Output of a DFT surrogate for known or invented materials (not calculations).

ML-HSE06 + SOC gives the interface of InGaP (81.25% In) with InGaAs (75% In) (substrate: In₀.₅₆₂₅Al₀.₄₃₇₅P(001)) (remark: this method failed a lab check) a hole barrier from the first layer into the second of -0.62 eV.
ML-r2SCAN with hybrid band edges gives the InGaAs₂/a-LuTaO₄ interface (remark: a learned potential made the glass; this method failed a lab check) an electron barrier of 2.56 eV.
ML-r2SCAN+rVV10 gives amorphous Ge31Co2Te67 (remark: a learned potential made the glass) a formation energy of 0.06 eV/atom.
ML-r2SCAN with HSE06 band edges predicts that 6H-SiC (0001) covered by MoN (remark: this method failed a lab check) has an electron barrier of 1.12 eV.
ML-r2SCAN+rVV10, from the Fermi surface predicts that Ni₃Te₆Pb₂Se₂Br₂ in C2/m, monoclinic has a mean plasma frequency of 2.02 eV.
ML-r2SCAN+rVV10 gives bilayer W₂CoCl₁₀ (remark: this method failed a lab check) a work of separation of 0.225 J/m².
ML-r2SCAN meta-GGA predicts that AgTaP₂O₈ in P3̄, trigonal has a formation energy of -2.34 eV per atom.
ML-HSE06 hybrid DFT predicts that a vacant S site in Sr₂SeS in R3̄m, rhombohedral (remark: further charges may be stable) has a transition level above valence band (+1/0) of 2.69 eV.
ML-r2SCAN+rVV10 gives NbIn₁₆Te₁₅ in I4̄3m, cubic a bulk modulus of 31.8 GPa.
ML-r2SCAN+rVV10 predicts that InSc₃N₂ in P6₃/mmc, hexagonal has a formation energy of -1.69 eV per atom.
ML-r2SCAN+rVV10 with HSE06 band edges gives a film of Au (001) on Sr₂TiO₄ (001) an electron barrier of 1.66 eV.
an ML model of a learned potential predicts that non-crystalline Ge-Te-Ga (39 at.% Te and 15 at.% Ga, balance Ge) has a density of 5.16 g/cm³.